# A fitted model's guesses

ML-r2SCAN with HSE06 band edges gives N_O in PbSn₃O₈ [#164] (remark: further charges may be stable) a transition level ε(0/-1) measured from the VBM of 2.2 eV.